# A fitted model's guesses for known or invented materials (not simulated directly)

ML-r2SCAN gives monoclinic Mn4Ni6B10Mo5C5 (space group P2/m, no. 10) a phonon-limited resistivity at 300 K of 60 μΩ cm.

ML-PBEsol+SOC gives orthorhombic InC (space group Pma2, no. 28) a phonon-limited resistivity at 300 K of 11.7 μΩ cm.

ML-PBEsol+SOC gives monoclinic LaYScGeAu8 (space group C2/m, no. 12) a phonon-limited resistivity at 300 K of 30.8 μΩ cm.

ML-r2SCAN predicts that SrAlCu5Ir3 (space group C2) has a phonon-limited resistivity at 300 K of 31.6 μΩ cm.

ML-PBEsol gives tetragonal Ni5Pd3 (space group P4/mmm, no. 123) a phonon-limited resistivity at 300 K of 3.07 μΩ cm.

ML-r2SCAN predicts that FeTiN2 (space group P4/nmm) has a phonon-limited resistivity at 300 K of 45.3 μΩ cm.

ML-r2SCAN predicts that trigonal Ni6AlSn (space group P-31m, no. 162) has a phonon-limited resistivity at 300 K of 18.1 μΩ cm.

ML-r2SCAN predicts that trigonal TaNbMo2C2S2 (space group P3m1, no. 156) has a phonon-limited resistivity at 300 K of 60 μΩ cm.

ML-PBEsol+SOC predicts that monoclinic Y9In6Te20 (space group C2/c, no. 15) has a phonon-limited resistivity at 300 K of 144 μΩ cm.

ML-r2SCAN gives Pd3InGa2 (space group P-6m2) a phonon-limited resistivity at 300 K of 9.8 μΩ cm.

ML-r2SCAN predicts that Sc6SiTe5 (space group C2/m) has a phonon-limited resistivity at 300 K of 44.5 μΩ cm.

ML-PBEsol+SOC predicts that orthorhombic ordered Hf0.5Zr0.5 (space group Fmmm, no. 69) has a phonon-limited resistivity at 300 K of 41.5 μΩ cm.

ML-r2SCAN gives monoclinic Hf2Zr3N4 (space group C2/m, no. 12) a phonon-limited resistivity at 300 K of 43.2 μΩ cm.

ML-r2SCAN predicts that LaTh3Mg4Ag4Ge8 (space group P3m1) has a phonon-limited resistivity at 300 K of 70 μΩ cm.

ML-PBEsol+SOC gives cubic TaAl2 (space group Fd-3m, no. 227) a phonon-limited resistivity at 300 K of 31.7 μΩ cm.

ML-PBEsol+SOC predicts that tetragonal ordered Mg0.75Zn0.25Pt3 (space group P4/mmm, no. 123) has a phonon-limited resistivity at 300 K of 22.0 μΩ cm.

ML-r2SCAN predicts that tetragonal YPd3P (space group P4/nmm, no. 129) has a phonon-limited resistivity at 300 K of 40.3 μΩ cm.

ML-r2SCAN gives Ti6SiN4 (space group Cmcm) a phonon-limited resistivity at 300 K of 64 μΩ cm.

ML-PBEsol+SOC gives monoclinic Ni3IrGe4 (space group Pm, no. 6) a phonon-limited resistivity at 300 K of 28.3 μΩ cm.

ML-r2SCAN predicts that TiThN (space group P3m1) has a phonon-limited resistivity at 300 K of 39.5 μΩ cm.

ML-PBEsol+SOC gives trigonal Ba12Sr8In5Ga6Au9 (space group P-3m1, no. 164) a phonon-limited resistivity at 300 K of 183 μΩ cm.

ML-PBEsol predicts that tetragonal Rh8Ir (space group I4/mmm, no. 139) has a phonon-limited resistivity at 300 K of 6.6 μΩ cm.

ML-r2SCAN gives Li2La3Mg3Si6Ag (space group P1) a phonon-limited resistivity at 300 K of 70 μΩ cm.

ML-PBEsol+SOC gives cubic BiSe2 (space group Fm-3m, no. 225) a phonon-limited resistivity at 300 K of 78 μΩ cm.

ML-r2SCAN gives tetragonal Ba5In2Sb (space group I4/mcm, no. 140) a phonon-limited resistivity at 300 K of 177 μΩ cm.

ML-PBEsol+SOC gives cubic ZrP (space group Fm-3m, no. 225) a phonon-limited resistivity at 300 K of 17.5 μΩ cm.

ML-r2SCAN predicts that orthorhombic NbPt4 (space group Imma, no. 74) has a phonon-limited resistivity at 300 K of 31.6 μΩ cm.

ML-r2SCAN predicts that Y12ScB5 (space group I41/amd) has a phonon-limited resistivity at 300 K of 198 μΩ cm.

ML-PBEsol predicts that tetragonal YSc2Pt3 (space group P4/mmm, no. 123) has a phonon-limited resistivity at 300 K of 12.7 μΩ cm.

ML-r2SCAN gives tetragonal Sc6PtPbN3 (space group I4/m, no. 87) a phonon-limited resistivity at 300 K of 39.0 μΩ cm.

ML-PBEsol gives Y4NiRh3 (space group Pm) a phonon-limited resistivity at 300 K of 30.1 μΩ cm.

ML-r2SCAN predicts that RaMg2Sn2 (space group P4/nmm) has a phonon-limited resistivity at 300 K of 31.6 μΩ cm.